- amorphous Zn60Sn27W13 oxide: ML-r²SCAN (remark: a learned potential made the glass) ε(0) 14.9
- melt-quenched amorphous Si36S18Te25Se21: ML-r²SCAN (remark: a learned potential made the glass) ε(0) 6.94
- amorphous In61Si26Sn13 oxide: ML-r²SCAN (remark: a learned potential made the glass) ε(0) 12.5
- melt-quenched amorphous 32.4Ta2O5-52.9WO3-14.7Al2O3 (mol%): ML-r²SCAN (remark: a learned potential made the glass) ε(0) 11.5